# Estimates from a network trained on simulations for known or invented materials

Task: estimate the ML-r²SCAN result for ScAl2Ni7 (space group Fm-3m).
Answer: rms Fermi velocity 2.78 ×10⁵ m/s

Q: What does ML-r2SCAN+rVV10 give for Ba8Pd3Fe (space group R-3m)?
A: The rms Fermi velocity is 2.98 ×10⁵ m/s.

Q: What does ML-r²SCAN give for tetragonal CuSr<sub>2</sub>TlO<sub>5</sub> (space group P4/mmm)?
A: The rms Fermi velocity is 2.83 ×10⁵ m/s.

Q: What does ML-r²SCAN give for tetragonal GaPt<sub>4</sub>Ba<sub>2</sub>Si<sub>3</sub> (space group P-4m2)?
A: The rms Fermi velocity is 4.89 ×10⁵ m/s.

Q: What does ML-r2SCAN+rVV10 give for YNb2Ag2Bi2P5 (space group Cmcm)?
A: The rms Fermi velocity is 4.79 ×10⁵ m/s.

Q: What does ML-r²SCAN give for cubic InZrRu<sub>2</sub> (space group Fm-3m)?
A: The rms Fermi velocity is 3.45 ×10⁵ m/s.

Task: estimate the ML-r²SCAN result for Mg6FeRu5 (space group Immm).
Answer: rms Fermi velocity 3.69 ×10⁵ m/s

Q: What does ML-r²SCAN give for Y5In3GaRh2 (space group P63mc)?
A: The rms Fermi velocity is 2.63 ×10⁵ m/s.

Q: What does ML-r2SCAN+rVV10 give for Ca2GaGeN (space group P21/m)?
A: The rms Fermi velocity is 2.77 ×10⁵ m/s.

Task: estimate the ML-r²SCAN result for trigonal Y<sub>4</sub>CAsS<sub>2</sub> (space group P-3m1).
Answer: rms Fermi velocity 6.12 ×10⁵ m/s

Task: estimate the ML-r²SCAN result for hexagonal Y<sub>3</sub>AgGe<sub>3</sub>Sn<sub>2</sub> (space group P-62m).
Answer: rms Fermi velocity 5.06 ×10⁵ m/s

Task: estimate the ML-r²SCAN result for orthorhombic Cu<sub>2</sub>La<sub>3</sub>Si<sub>3</sub> (space group Cmcm).
Answer: rms Fermi velocity 2.39 ×10⁵ m/s

Task: estimate the ML-r²SCAN result for tetragonal CoThAs<sub>2</sub> (space group P4/nmm).
Answer: rms Fermi velocity 5.81 ×10⁵ m/s

Q: What does ML-r²SCAN give for the yttrium manganese boride Y2MnB6 (space group Pbam)?
A: The rms Fermi velocity is 2.59 ×10⁵ m/s.

Q: What does ML-r²SCAN give for Al6PtCu5 (space group Pmm2)?
A: The rms Fermi velocity is 8.5 ×10⁵ m/s.

Task: estimate the ML-r²SCAN result for tetragonal InCo<sub>5</sub>Ti<sub>4</sub> (space group P4/mmm).
Answer: rms Fermi velocity 3.46 ×10⁵ m/s

Q: What does ML-r²SCAN give for tetragonal Cu<sub>2</sub>LaP<sub>2</sub> (space group I4/mmm)?
A: The rms Fermi velocity is 5.87 ×10⁵ m/s.

Q: What does ML-r²SCAN give for orthorhombic InAuAg (space group Imma)?
A: The rms Fermi velocity is 10.8 ×10⁵ m/s.

Q: What does ML-r²SCAN give for orthorhombic Bi<sub>3</sub>ThCa<sub>2</sub> (space group Cmmm)?
A: The rms Fermi velocity is 5.06 ×10⁵ m/s.

Q: What does ML-r²SCAN give for Ca2ZnGaSi6Pt9 (space group R-3m)?
A: The rms Fermi velocity is 5.68 ×10⁵ m/s.

Task: estimate the ML-r²SCAN result for trigonal Ti<sub>20</sub>ThSi<sub>14</sub>As<sub>2</sub> (space group P-31m).
Answer: rms Fermi velocity 2.42 ×10⁵ m/s

Task: estimate the ML-r²SCAN result for tetragonal Ba<sub>2</sub>Si<sub>4</sub>InGe<sub>3</sub> (space group P-4m2).
Answer: rms Fermi velocity 8.5 ×10⁵ m/s

Task: estimate the ML-r²SCAN result for tetragonal Au<sub>4</sub>SnPt<sub>3</sub>La<sub>2</sub> (space group P-4m2).
Answer: rms Fermi velocity 5.63 ×10⁵ m/s

Task: estimate the ML-r²SCAN result for tetragonal Ir<sub>6</sub>WSc (space group P4/mmm).
Answer: rms Fermi velocity 5.73 ×10⁵ m/s

Q: What does ML-r²SCAN give for Sr3Mg2Ga4 (space group P63/m)?
A: The rms Fermi velocity is 3.85 ×10⁵ m/s.

Task: estimate the ML-r²SCAN result for TiNiPdPt (space group I-4m2).
Answer: rms Fermi velocity 3.70 ×10⁵ m/s

Task: estimate the ML-r²SCAN result for cubic AlCuMgSc (space group F-43m).
Answer: rms Fermi velocity 7.48 ×10⁵ m/s

Task: estimate the ML-r²SCAN result for monoclinic PdY<sub>4</sub>AsS<sub>2</sub> (space group P2/m).
Answer: rms Fermi velocity 3.56 ×10⁵ m/s

Task: estimate the ML-r²SCAN result for hexagonal Nb<sub>2</sub>MgC (space group P6<sub>3</sub>/mmc).
Answer: rms Fermi velocity 3.61 ×10⁵ m/s

Q: What does ML-r²SCAN give for orthorhombic RuV<sub>12</sub>Ge<sub>3</sub> (space group Pmmm)?
A: The rms Fermi velocity is 1.72 ×10⁵ m/s.

Q: What does ML-r²SCAN give for Rh3Ir2 (space group C2/m)?
A: The rms Fermi velocity is 5.99 ×10⁵ m/s.

Task: estimate the ML-r²SCAN result for tetragonal Ga<sub>2</sub>Ti<sub>2</sub>Ac (space group P4/mbm).
Answer: rms Fermi velocity 2.37 ×10⁵ m/s